Estimated by a model fitted to DFT

{"formula": "4H-SiC", "case": "(Be_Si–Lu_C) defect complex", "xc": "ML-estimated HSE06 hybrid DFT", "binding energy (positive if they attract) (Be_Si(-2) + Lu_C(+1) → Be_Si–Lu_C(-1)) [eV]": 2.88}
{"formula": "zinc-blende SiGe", "case": "(S_Si–F_i) defect complex, an ordered alloy", "xc": "ML-predicted HSE06 hybrid DFT", "binding energy (positive if they attract) (S_Si(0) + F_i(-1) → S_Si–F_i(-1)) [eV]": 0.5}
{"formula": "HfO2", "sg": "Pca21", "case": "Zr on Hf's site next to interstitial Cr", "xc": "surrogate HSE06 hybrid DFT", "binding energy (positive if they attract) (Zr_Hf(-1) + Cr_i(-2) → Zr_Hf–Cr_i(-3)) [eV]": 0.13}
{"formula": "anatase TiO2", "sg": "I41/amd", "case": "S on O's site next to interstitial Ni", "xc": "surrogate HSE06 hybrid DFT", "binding energy (positive if they attract) (S_O(0) + Ni_i(+2) → S_O–Ni_i(+2)) [eV]": 0.2}
{"formula": "β-Si3N4", "case": "(S_N–Mn_i) defect complex", "xc": "ML-estimated HSE06 hybrid DFT", "binding energy (positive if they attract) (S_N(+1) + Mn_i(0) → S_N–Mn_i(+1)) [eV]": 0.33}
{"formula": "zircon-type HfSiO4", "case": "(C_Si–P_O) defect complex", "xc": "ML-estimated HSE06 hybrid DFT", "binding energy (positive if they attract) (between neutral defects) [eV]": 1.89}
{"formula": "GaAs", "case": "(Be_Ga–Sc_Ga) defect complex", "xc": "surrogate HSE06 hybrid DFT", "binding energy (positive if they attract) (Be_Ga(-1) + Sc_Ga(0) → Be_Ga–Sc_Ga(-1)) [eV]": 0.03}
{"formula": "c-In2O3", "case": "(C_O–V_In) defect complex", "xc": "ML-predicted HSE06 hybrid DFT", "binding energy (positive if they attract) (Fermi level at mid-gap) [eV]": 5.46}